Estimated by a model fitted to DFT

ML-predicted r2SCAN+rVV10 predicts that BiOCl(001) covered by cubic CuI(100) has a work per unit area to separate the interface into two free surfaces of 0.19 J m⁻². ML-predicted r2SCAN+rVV10 predicts that CrB(010) covered by Na(100) has a work per unit area to separate the interface into two free surfaces of 1.25 J m⁻². ML-predicted r2SCAN+rVV10 gives LaNi2(111) covered by Ho(0001) a work per unit area to separate the interface into two free surfaces of 2.64 J m⁻². ML-predicted r2SCAN+rVV10 gives V6Si5(110) covered by TiSi2(010) [Fddd] a work per unit area to separate the interface into two free surfaces of 3.58 J m⁻². ML-predicted r2SCAN+rVV10 gives rhombohedral GeTe(11-20) covered by BeSe(110) a work per unit area to separate the interface into two free surfaces of 0.26 J m⁻². ML-predicted r2SCAN+rVV10 predicts that AgMg(110) on an IrO2(110) substrate (remark: this method has passed no lab check, and failed one on pairs that react) has a reversible work per unit area to separate the interface into two free surfaces of 3.11 J m⁻². ML-predicted r2SCAN+rVV10 predicts that I4/mmm VNi3(112) on P63/mmc Sr(0001) has a work per unit area to separate the interface into two free surfaces of 2.38 J m⁻². ML-predicted r2SCAN+rVV10 predicts that ZnO(10-10) covered by Cu3Al(021) (remark: this method failed a lab check: work of separation) has a work per unit area to separate the interface into two free surfaces of 1.78 J m⁻². ML-predicted r2SCAN+rVV10 predicts that CaO(100) covered by Mn2Au(001) (remark: this method failed a lab check: work of separation) has a work per unit area to separate the interface into two free surfaces of 2.02 J m⁻². ML-predicted r2SCAN+rVV10 gives KTaO3(110) covered by orthorhombic SrZrO3(001) a work per unit area to separate the interface into two free surfaces of 2.51 J m⁻². ML-predicted r2SCAN+rVV10 predicts that CaCl2(010) covered by SrZn2As2(10-11) has a work per unit area to separate the interface into two free surfaces of 0.4 J m⁻². ML-predicted r2SCAN+rVV10 gives Ta2Se3(10-1) covered by CuAl(11-2) a work per unit area to separate the interface into two free surfaces of 0.9 J m⁻².